Formula; Space group; Method; R2SCAN gap without the coupling [eV]
Ra2SiO4; Pnma; ML-DFT (r2SCAN); 5.08
Na3NiMg3InF14; R-3m; ML-DFT (r2SCAN); 4.52
trigonal RbCaSbCl6; No. 149; ML-DFT (r2SCAN); 3.97
NaTl2AsS4; I-42m; ML-DFT (r2SCAN); 1.47
monoclinic K2Mg2Ta4O13; No. 12; ML-DFT (r2SCAN); 4.11
monoclinic K2Li2CaBr6; No. 12; ML-DFT (r2SCAN); 5.18
monoclinic Tl3SbBr6; No. 14; ML-DFT (r2SCAN); 2.16
monoclinic K2BaCd2S4; No. 12; ML-DFT (r2SCAN); 2.16
triclinic C14H30N4O10; No. 2; ML-DFT (r2SCAN); 3.87
Sr2CaH6; P-3m1; ML-DFT (r2SCAN); 2.41
Ba6Si3SnSb19Ir; Pbca; ML-DFT (r2SCAN); 0.54
orthorhombic TlCuThTe3; No. 63; ML-DFT (r2SCAN); 1.33
tetragonal Hf2Co2GaBi; No. 122; ML-DFT (r2SCAN); 1.04
monoclinic B6H5F3Se; No. 15; ML-DFT (r2SCAN); 4.03
Y2Si6SbH11; P21/m; ML-DFT (r2SCAN); 1.28
orthorhombic Cs2CuSbCl6; No. 42; ML-DFT (r2SCAN); 1.31